Compound  Space group  Case  Functional  Remark  Result
Si0.5625Os0.4375/Ge heterojunction grown on Ge(001)  -  -  ML-HSE06+SOC  this method failed a lab check  valence band step from Ge to Si0.5625Os0.4375 -0.57 eV
NdAsLa  P21/m  -  ML-r²SCAN+rVV10  -  B0 50.3 GPa
Cu2NiO3  Pmmn  -  ML-r²SCAN+U  -  effective mass of electrons 3.3 m_0
YHg3As2BrCl2  Pbcm  -  ML-r²SCAN+rVV10  -  hole effective mass mh* 0.54 m_0
CdS0.6875Te0.3125/Al0.5625Ga0.4375As0.125Sb0.875 on InP(001)  -  -  ML-HSE06+SOC  this method failed a lab check  conduction band step from CdS0.6875Te0.3125 to Al0.5625Ga0.4375As0.125Sb0.875 0.96 eV
In0.375Al0.375Ga0.25As0.6875P0.3125/Hg0.625Cd0.375S0.75Se0.25 heterojunction grown on In0.25Al0.75As(001)  -  -  ML-HSE06+SOC  this method failed a lab check  conduction band step from In0.375Al0.375Ga0.25As0.6875P0.3125 to Hg0.625Cd0.375S0.75Se0.25 -1.23 eV
amorphous Zr59Hf38Si3 oxide  -  -  ML-r²SCAN with HSE06's shift  a learned potential made the glass; this method failed a lab check  estimated band gap energy by the Tauc method 5.18 eV
TiPdI3Br3  R-3m  -  ML-r²SCAN+rVV10  without LO-TO splitting  highest Γ-point phonon frequency 290 cm^-1
β-Al1.5Ga0.5O3/β-Al0.75In0.25GaO3 on β-Al1.5In0.25Ga0.25O3(001)  -  -  an ML model of a dielectric-dependent hybrid+SOC  this method failed a lab check  conduction band step from β-Al1.5Ga0.5O3 to β-Al0.75In0.25GaO3 -0.92 eV
bilayer ZrPSe3  -  -  ML-r²SCAN+rVV10  this method failed a lab check  separation work 0.279 J/m²
BaSnO3  Pnma  neutral O vacancy, O-rich  ML-r2SCAN  -  energy of formation 4.43 eV
Cs4K6In5Bi5Br30  R3  temperature: 300  ML-r²SCAN+D4  -  isotropic average of the lattice thermal conductivity tensor at 300 K without isotopic disorder (phonon Boltzmann equation, r2SCAN meta-GGA) 0.240 W/m-K
NaCa3BAs2Te2  P21/c  V_Te⁰ defect, Te-rich growth conditions  ML-r²SCAN+rVV10  -  energy of formation 4.53 eV
a-S0.7Ge0.13Se0.1As0.07  -  -  an ML model of a learned potential  -  ρ_mass 2.55 g/cm3
amorphous Si57Hf43 oxide  -  -  ML-r²SCAN+rVV10  a learned potential made the glass  elastic modulus (E) 83 GPa
Ca3Ru2Ge4  C2/m  -  ML-r2SCAN  -  ΔEf -0.59 eV/atom